LaPO4 (I41/a) by ML-r²SCAN shifted to the HSE06 gap => long-wavelength limit of the optical refractive index n∞ 1.8